Estimates, from a fitted model

ML-estimated bulk modulus [GPa]
SnS1.9Se0.1: 31
Pd0.05Al0.95 intermetallic: 80
CoSbAsS4: 30
AlS (aluminum monosulfide): 32
vanadium cobalt carbide VCoC2: 260
nickel lead palladium fluoride NiPb0.7Pd0.3F6: 31
Ag3HRh2S6: 67
C13N2: 110